Machine-learned estimates follow: all values approximate what the named method would give, and none is a calculation or measurement. Some random noise has been added.

If estimated HSE06 hybrid DFT is used for interstitial Zr complexed with interstitial F (Zr_{i}–F_{i}) in tetragonal HfSiO4 (I4_1/amd), the resulting Eb for neutral defects (> 0 is attractive) is 6.40 eV.
For a system consisting of Nb on Ge's site next to interstitial Cu in diamond-cubic Ge (Fd-3m), the estimated HSE06 hybrid DFT binding energy (positive if they attract) (between neutral defects) is 1.98 eV.
For the defect-pair binding energy (all species neutral, positive for attraction) of silicon substituting for Mo directly beside a single arsenic atom replacing S in 1L molybdenum disulfide, estimated HSE06 hybrid DFT yields about 0.6 eV.
Estimated HSE06 hybrid DFT puts the binding energy (cost of moving the two defects far apart, all species neutral) for 1L molybdenum ditelluride with a vacant Te site sitting right next to a single niobium atom replacing Te at 0.5 eV.
Estimated r2SCAN+rVV10 | tantalum(110)/tetragonal zirconia-structured hafnium oxide (001) with 7.9e14 hydrogen atoms per square centimetre between film and substrate (remark: this method failed a lab check: a work of adhesion's change between two substrates) | relaxed separation energy per unit area | 1.5 J/m^2
Estimated binding energy (positive if they attract) (between neutral defects) for a Nb dopant on a Ga site neighboring Fe in an interstitial position (Nb_Ga–Fe_i) in Ga1 N1 (estimated HSE06 hybrid DFT): 0.4 eV.
The estimated HSE06 hybrid DFT number for the binding energy (positive if they attract) (between neutral defects) of a lanthanum-on-gallium substitution neighboring an interstitial palladium atom in wurtzite GaN (P6_3mc) is about 0.7 eV.
In the case of Ta in an interstitial position neighboring substitutional Be on the W site in 2H-tungsten diselenide, the binding energy of the complex for neutral pair from neutral constituents (positive if bound) from estimated HSE06 hybrid DFT is 4.0 eV.
Based on estimated r2SCAN meta-GGA, the relaxed work of separation for an interface holding 3.1 aluminum atoms per square nanometre between silver(001) and Ta-terminated Ta2AlC(0001) (remark: not checked against measurements) is estimated at 2.89 J/m^2.
The value we adopt for the estimated HSE06 hybrid DFT binding energy (positive if they attract) (between neutral defects) of an interstitial Ag atom next to a Br-for-Si substitution in zinc-blende SiGe (ordered mixed crystal) is 1.60 eV.
We consider the cobalt interstitial at the boundary between silicon(100) and a film of amorphous gallium oxide (remark: an idealized interface; a learned potential made the glass), for which the estimated r2SCAN meta-GGA interface segregation energy (lowest-energy interface site minus semiconductor bulk site) is -0.1 eV.
Based on estimated HSE06 hybrid DFT, the binding energy (positive if they attract) (between neutral defects) for the Cr_In-Cd_In complex in CuAu-I ordered GaInAs2 (an ordered alloy) is estimated at 0.4 eV.
For reference, the estimated r2SCAN meta-GGA interfacial dopant segregation energy for manganese at an interstitial site at the interface between amorphous SixGe1−xO2 (x = 0.7) and silicon(100) (remark: an idealized interface; a learned potential made the glass) is 0.3 eV.
At the estimated HSE06 hybrid DFT level, the binding energy of the complex for neutral defects (positive = bound) for a Zr interstitial next to Sb on a lattice site (Zr_i–Sb_Si) in diamond cubic silicon is 0.5 eV.
This section concerns the Mn_i defect located at the SiGe(100)/Pd3Sn (relaxed from COD 9004160) boundary (remark: an idealized interface), whose segregation energy in estimated r2SCAN meta-GGA is about -1.38 eV.
In this work, the relaxed work of separation for the yttrium(0001)/yttrium fluoride (010) interface after the addition of 8.1e14 atoms/cm² of nitrogen (remark: not checked against measurements) at the estimated r2SCAN meta-GGA level is about 1.49 J/m^2.
